Estimates, from a fitted model

Columns: ML-estimated band gap energy [electronvolts]; ML-estimated high-frequency relative permittivity; ML-estimated volume per atom [Å³]
Gd₂Te₀.₄S₂.₆: 2.2, 7.3, 24.2
ZnGeSb₂: 0.54, 16, 28.1
Fm3̄m Cs₂SnBr₂Cl₄: 3.8, 2.9, 32.5
Rb₂NaBiBr₆: 2.5, 3.6, 35.9
HfPF: 1.3, 9, 15.67
BeLi₂Se₄Sn: 2.3, 5.4, 22.7
Cd₁.₂₄V₀.₀₀₀₉Se₀.₇₅₉₁: 0.8, 11, 25.9
YSCl: 3.8, 4.2, 26.2
CsBiSeO: 1.4, 5.7, 29.7
Cs₂RuO₃: 0.9, 4.5, 20.9
Cs₂Ba₃P₃.₂V₀.₈O₁₄: 3.0, 2.8, 17.22
Cl₂Te: 2.3, 5.0, 29.7
CuSbPbS₀.₆₇Se₂.₃₃: 0.9, 13, 24.9
CsHgSb0.3As0.7Se3: 1.8, 6.4, 31.9
Al4SnO7: 4.9, 3.0, 13.22
Cs2Br6Se: 2.2, 4.6, 34.1
Co₀.₅Sn₀.₅O₂: 1.6, 6.2, 10.66
Be₂P₂ZnO₈: 7.3, 2.5, 10.92
CaMg2GaN3: 2.9, 4.9, 12.95
YbYTeO6: 3.5, 3.6, 12.91
B0.99Bi0.01S2: 2.6, 4.3, 21.4
Ba₁₀V₆S₂₅: 1.6, 5.9, 25.9
Mn₁.₆Sr₀.₄SiS₄: 2.6, 5.9, 20.8
HgIn₁.₉₆Al₀.₀₄Te₄: 1.0, 10, 34.1